cubic Ca4Al6O12S in I-43m by ML-r²SCAN → largest longitudinal piezoelectric voltage constant 112 mV m/N
MgTl6Bi4O17 in Cm by ML-r²SCAN → largest longitudinal piezoelectric voltage constant 32 mV m/N